Estimates from a network trained on simulations for possibly hypothetical materials (not simulated directly)

crystal	symmetry	functional	estimated band gap [eV]
Pb2SiS4	P21/c	ML-r2SCAN+rVV10	2.45